Predictions of a model fitted to DFT (not simulated directly)

Crystal & Space group & Method & Shear modulus [GPa] \\
\hline
intermetallic HfScRh2 & No. 160 & ML-PBEsol & 47.1 \\
Ge2Ru3Al & No. 65 & ML-r2SCAN & 100 \\